Estimates, from a fitted model

Columns: ML-estimated average atomic volume [Å³ per atom]; ML-estimated characteristic Debye temperature [kelvins]; ML-estimated thermal conductivity [W/(m K)]
Au$_2$In$_4$O$_9$ = 12.7 339 5.0
BaAlSi$_4$N$_{4.96}$Cl$_{0.04}$O$_3$ = 12.7 636 5.4
WSn$_2$MgO$_6$ = 16.0 257 3.8
AlCl2F = 18.4 345 4.4
FeH$_4$Sb$_2$O$_8$ = 9.6 474 3.6
FeIn$_5$As$_5$P = 25 237 2.5
H$_4$Br$_2$O = 15.3 188 0.9
V$_3$Cr$_2$Sb$_2$Si$_{19}$O$_{19}$ = 14.9 493 3.6
orthorhombic MnLiH$_3$ [Pnma, #62] = 8.1 585 5.3
Ru$_2$Pr$_3$S$_8$Br = 21 275 1.2
La12Eu6I17 [C2/c] = 37 146 2.7
O$_4$Sc$_2$Sr = 12.6 582 4.5
F$_5$LiNbORb = 15.0 277 1.0
Rh$_5$Pb$_2$Zn$_2$Eu$_2$Hf$_3$ = 19.3 202 6.2
K2Li4Pt3N12O24 = 12.5 281 1.8
SbHSeF10 [P21/c] = 14.5 190 0.9